Approximate values from a learned model for materials that may not exist

ML-HSE run on Rb3CaGe2F9 (space group P-3m1) finished: estimated band-gap energy = 4.92 eV
ML-r²SCAN run on Ta2Ni7 (space group C2/m) finished: E_form = -0.26 eV atom⁻¹
ML-r²SCAN run on Ba2Ni5Ge4 (space group C2/m) finished: modulus of rigidity = 27.2 GPa
ML-r²SCAN run on NaSc(SeO3)2 (space group Pnma) (remark: without LO-TO splitting) finished: ω_max(Γ) = 895 1/cm
ML-r2SCAN+rVV10 run on Rb3IrF6 (space group C2/m) finished: average electron effective mass = 3.0 mₑ
ML-r²SCAN run on amorphous Cu58La26Au16 (remark: a learned potential made the glass; the modulus is about 15% above a fully relaxed glass's) finished: Young's modulus of elasticity = 50.9 GPa
ML-r2SCAN+rVV10 run on C7H6BrNaO3S2 (space group P212121), (100) surface, from the bulk band edges finished: E_vac − E_VBM = 5.41 eV
ML-r2SCAN+rVV10 run on LaN (space group P6_3/mmc), La and N on each other's sites, charge: 0 finished: close anti-site pair energy = 9.13 eV
ML-r²SCAN run on SbTe2 (space group P2_1/c) finished: valence-band hole effective mass = 0.275 mₑ
ML-r²SCAN run on ZrCo27Si26 (space group Pm-3m) finished: estimated band-gap energy = 0.00 eV
ML-r²SCAN run on InGeSbO6 (space group P4_2nm) (remark: without LO-TO splitting) finished: ω_max(Γ) = 795 1/cm
ML-r2SCAN on a learned potential's paths run on Pb4ZrTi3O12 (space group I4mm), Pb migration by the vacancy mechanism, charge: 2, path: the easiest finished: diffusion barrier = 2.84 eV
an ML model of the study of a defect (r2SCAN, against HSE06's band edges, with one trapped carrier's self-interaction removed) run on La2SnO5 (space group Pnma), calcium substituting for lanthanum (Ca_La) (remark: further charges may be stable) finished: defect formation enthalpy at mid-gap EF under the growth conditions most favourable to the defect = 0.78 eV
ML-r2SCAN+rVV10 run on TlPbOF (space group Pbcm), (100) surface finished: E_vac − E_VBM = 5.13 eV
ML-r2SCAN+rVV10 run on C16H22CdN4O8 (space group P-1) finished: E_form = -0.42 eV atom⁻¹
an ML model of a learned potential run on amorphous SrO/Y2O3-doped SiO2 (12.9 mol% SrO and 7.5 mol% Y2O3) finished: mass density = 2.90 g/cm3
ML-r²SCAN run on Ba3ZnScCrO7 (space group P4/nmm) finished: estimated band-gap energy = 2.00 eV
ML-r²SCAN run on Ag, dilute P solute finished: E_sol relative to the pure solute element = 0.77 eV
ML-r²SCAN run on Cs3ReN3 (space group P21/c) finished: valence-band hole effective mass = 6.5 mₑ
ML-HSE06+SOC run on Al0.4375Ga0.5625N/In0.125Al0.875N on Al0.625Ga0.375N(0001) (remark: this method failed a lab check) finished: conduction band offset of In0.125Al0.875N with respect to Al0.4375Ga0.5625N = 0.06 eV
ML-r2SCAN+rVV10 run on Mg2Zn3Hg10S15 (space group P-1) finished: average electron effective mass = 0.120 mₑ
ML-r²SCAN run on TiPd2Pt8 (space group C2/m) finished: plasma frequency = 3.36 eV
ML-HSE run on TlSr(BF4)3 (space group Cm) finished: estimated band-gap energy = 8.12 eV
ML-r2SCAN+rVV10 run on bilayer WS2 (group 160) (remark: this method failed a lab check) finished: work of adhesion = 0.344 J m⁻²